{"formula": "tetragonal ScPd7As2", "sg": "I4/mmm", "xc": "ML-r²SCAN", "modulus of rigidity (G) [GPa]": 45.4}
{"formula": "tetragonal Mg7GeN2", "sg": "P42mc", "xc": "ML-r²SCAN", "modulus of rigidity (G) [GPa]": 54}
{"formula": "monoclinic Ca2PdHfO6", "sg": "P21/c", "xc": "ML-r²SCAN", "modulus of rigidity (G) [GPa]": 91}
{"formula": "orthorhombic CdCoSiSbO7", "sg": "Imma", "xc": "ML-r²SCAN", "modulus of rigidity (G) [GPa]": 101}
{"formula": "monoclinic CaLaIn2S4", "sg": "P2/m", "xc": "ML-r²SCAN", "modulus of rigidity (G) [GPa]": 23.7}
{"formula": "hexagonal Nb3RuAl3Ge2", "sg": "P-62m", "xc": "ML-r²SCAN", "modulus of rigidity (G) [GPa]": 76}
{"formula": "tetragonal Al2Pt9Au", "sg": "P4/mmm", "xc": "ML-r²SCAN", "modulus of rigidity (G) [GPa]": 75}
{"formula": "rhombohedral Li3CaAgS3", "sg": "R3m", "xc": "ML-r²SCAN", "modulus of rigidity (G) [GPa]": 31.3}